Estimates from a network trained on simulations for materials that may not exist (not first-principles results)

When the (10-10) La5CuIn3 surface (P63/mcm, #193) is calculated with ML-r2SCAN, the H adsorption energy (r2SCAN) is -0.9 eV.

We ran an ML model of the study of adsorption in HSE06+D4 (starting from r2SCAN's structures) on the (111) Sr2MnMoO6 surface (Fm-3m, #225) and found that its E_ads of OH (HSE06+D4) is -0.6 eV.

When the (001) surface of Ba3Ga2O6 (I4/mmm) is calculated with an ML model of the study of adsorption in HSE06 (starting from r2SCAN's structures), the ΔE_F* (HSE06) is 1.2 eV.

When the (10-10) Hf2TaC2P surface (P63mc, #186) is calculated with ML-RPBE, the RPBE-calculated nitrogen adsorption energy ΔE_N* is -0.9 eV.

We ran ML-r2SCAN on the (2-1-12) surface of Nb6AlN (P-31c) and found that its H adsorption energy (r2SCAN) is -1.2 eV.

When the (0001) surface of SrPt3Al2 (P63/mmc) is calculated with ML-r2SCAN, the H adsorption energy (r2SCAN) is -0.6 eV.

We ran ML-r2SCAN on the (30-32) Hf6CoSn2 surface (P-62m, #189) and found that its O adsorption energy (r2SCAN) is -3.7 eV.

We ran ML-RPBE on the (111) Li6Mg3Ti3Sn5Pd2 surface (F-43m, #216) and found that its RPBE-calculated oxygen adsorption energy ΔE_O* is -2.1 eV.

When the (001) Zr4In5 surface (I4/mmm, #139) is calculated with ML-RPBE, the RPBE-calculated hydrogen adsorption energy ΔE_H* is 0.1 eV.

We ran ML-RPBE on the (001) In4SnBi surface (Pmma, #51) and found that its RPBE-calculated hydrogen adsorption energy ΔE_H* is 0.5 eV.

When the (001) Ni2Te surface (Pnma, #62) is calculated with ML-r2SCAN, the F adsorption energy (r2SCAN) is 0.5 eV.

We ran ML-r2SCAN on the (01-18) ScV3C4 surface (R-3m, #166) and found that its O adsorption energy (r2SCAN) is -0.4 eV.

When the (10-10) BaSn3 surface (P63/mmc, #194) is calculated with an ML model of the study of adsorption in HSE06+D4 (starting from r2SCAN+rVV10's structures), the HSE06+D4 adsorption energy of sulfur is -0.9 eV.

When the (001) TiGe2 surface (I4/mmm, #139) is calculated with an ML model of the study of adsorption in HSE06+D4 (starting from r2SCAN's structures), the HSE06+D4 adsorption energy of hydrogen is 0.0 eV.

When the (311) surface of LiPtPb (F-43m) is calculated with ML-r2SCAN, the DFT-r2SCAN H2O adsorption energy is -0.6 eV.

We ran ML-r2SCAN on the (010) surface of DyMnSi (Pnma) and found that its H adsorption energy (r2SCAN) is -1.0 eV.

When the (0001) surface of CaPd6Sn (P-6m2) is calculated with ML-r2SCAN, the O adsorption energy (r2SCAN) is 0.5 eV.

When the (21-31) surface of TaMnSi (P-62m) is calculated with ML-RPBE, the RPBE-calculated hydrogen adsorption energy ΔE_H* is -0.9 eV.

We ran an ML model of the study of adsorption in HSE06+D4 (starting from r2SCAN's structures) on the (0001) N3Al25 surface (R-3m, #166) and found that its HSE06+D4 adsorption energy of hydrogen is 0.0 eV.

When the (100) Ba2RhPdZn6 surface (Fm-3m, #225) is calculated with ML-r2SCAN, the H adsorption energy (r2SCAN) is -0.4 eV.

When the (010) Th5SbS4 surface (Immm, #71) is calculated with ML-RPBE, the RPBE-calculated chlorine adsorption energy ΔE_Cl* is -2.2 eV.

When the (01-2) BaTi10O20 surface (P-1, #2) is calculated with ML-r2SCAN, the H adsorption energy (r2SCAN) is -0.2 eV.

When the (001) Y2B surface (Cmcm, #63) is calculated with ML-r2SCAN, the C adsorption energy (r2SCAN) is 1.1 eV.

We ran an ML model of the study of adsorption in HSE06 (starting from r2SCAN's structures) on the (11-1) RbLiAs2O6 surface (Cc, #9) and found that its CO adsorption energy (HSE06) is -0.4 eV.